Machine-learning estimates, not calculations

crystal  symmetry  system  theory  migration barrier [eV]
SiGe  F-43m  vanadium migration by the interstitial mechanism, ordered zinc-blende, charge +1  estimated r²SCAN  1.13
GeO2  P42/mnm  B migration by the interstitial mechanism, rutile, charge +1  ML-estimated r²SCAN  1.6
TiSi2  Fddd  Ta migration by the vacancy mechanism, C54, on Si's site, paired with a vacancy of Si  ML-estimated r²SCAN  1.66
bixbyite Y2O3  -  Cu_i migration, q=0  surrogate HSE  0.62